# Learned estimates of DFT results (not calculations)

crystal & symmetry & system & method & remark & result \\
\hline
RaBiAlO4 & P21/m & at 300 K & ML-DFT (r2SCAN) & - & isochoric heat capacity per unit volume 1.81 MJ/(m³ K) \\
amorphous P8Te92 & - & - & ML-r²SCAN+rVV10 & a learned potential made the glass & mean coordination 2.3 \\
Ca3InAs2Se2 & P3m1 & - & ML-DFT (r2SCAN) & - & Young's modulus E 68 GPa \\
YPd3In4 & P4/mmm & - & ML-DFT (r2SCAN) & - & DOS(EF) 0.433 per eV per atom \\
Ag2PbSrO4 & P-3m1 & at 300 K & ML-r²SCAN+U & - & κL 6.0 W/m·K \\
LiMgGaTe3 & Cm & - & ML-hybrid DFT (HSE06) & - & D_calc 4.28 g/cm^3 \\
YF3 & Pnma & (011) facet & ML-DFT (r2SCAN) & - & energy of filled surface states above the top of the valence band 0.509 eV \\
CuBe(SeO3)2 & P21/c & - & ML-DFT (r2SCAN) & - & estimated direct-gap volume deformation potential aV 0.23 eV \\
Ag5Sn4 & I4/m & - & ML-DFT (r2SCAN) & - & product of resistivity and mean free path 13.5 ×10⁻¹⁶ Ω m² \\
PaZr31C31H & C2/m & - & ML-DFT (r2SCAN) & - & D_calc 6.80 g/cm^3 \\
VCoSbPt & Cmmm & - & ML-DFT (r2SCAN) & - & D_calc 11.2 g/cm^3 \\
AgSiSe4 & C2/m & - & ML-r²SCAN+rVV10 & - & reflectivity (550 nm) 32.8 % \\
Cs2K2Br2O & I4/mmm & - & ML-r²SCAN+rVV10 & - & C13 9 GPa \\
LaCr4Al8 & I4/mmm & - & ML-DFT (r2SCAN) & - & spin polarization P of the electric current 2 % \\
Hf4Fe2O & C2/m & - & ML-DFT (r2SCAN) & - & mean imaginary part of the interband dielectric function from 800 to 2500 nm 33.7 \\
Pd6Cu5In & Cmmm & - & ML-DFT (r2SCAN) & - & percentage of solar radiation absorbed by an opaque slab 35.2 % \\
DyBeGe & P-6m2 & - & ML-DFT (r2SCAN) & - & C33 174 GPa \\
P4S4 & P21/c & - & ML-r²SCAN+rVV10 & - & cohesive energy per atom 3.50 eV atom⁻¹ \\
YCo4GeB3 & P-1 & - & ML-DFT (r2SCAN) & - & absorptive part of the interband relative permittivity at 0.75 eV 36.6 \\
TiHfAlC & I-43m & - & ML-DFT (r2SCAN) & - & Poisson's ratio ν 0.207 \\
Rb11SnSe2Cl9 & P-1 & - & ML-r²SCAN+rVV10 & - & C11 32 GPa \\
MnCr2IrO8 & Cmmm & - & ML-r²SCAN+U & - & transverse acoustic velocity 4.01 km/s \\
CaRh2Zn4 & I4/mmm & - & ML-DFT (r2SCAN) & - & minimum plasma energy ħω_p 3.86 eV \\
Ba4MgPd & P4/mmm & - & ML-DFT (r2SCAN) & - & Young's modulus E 19.1 GPa \\
La3Zn3Ge2SbO14 & P321 & - & ML-DFT (r2SCAN) & - & estimated derivative of the band gap with respect to ln V -2.68 eV \\
Ho2U3Zn20In3Sn2 & C2/m & - & ML-DFT (r2SCAN) & - & absorptive part of the interband relative permittivity at 0.75 eV 64 \\
Rb2HfBr2F4 & C2/m & - & ML-hybrid DFT (HSE06) & - & estimated smallest direct gap including spin–orbit coupling (SOC) 6.23 eV \\
Ce5Lu15Ni12Sb8S36 & P3m1 & - & ML-r²SCAN and PBEsol+U & - & wavenumber of the most intense infrared band 214 cm⁻¹ \\
In3Sb & P4/mmm & - & ML-r²SCAN+rVV10 & - & position of the reflectivity dip 580 nm \\
Sr5N2S2 & C2/m & - & ML-r²SCAN + SOC & - & r²SCAN bandgap including SOC 1.19 eV \\
BeMgGe2As4 & I-4 & T = 300 K & ML-DFT (r2SCAN) & - & lattice thermal conductivity including grain-boundary scattering (100 nm grains) 8.5 W/m·K \\
CdTe(100) (F-43m) with an Ac(111) (Fm-3m) overlayer, coincidence cell 2 & - & - & ML-r²SCAN+rVV10 & - & shortest interatomic distance across the interface 3.21 angstrom \\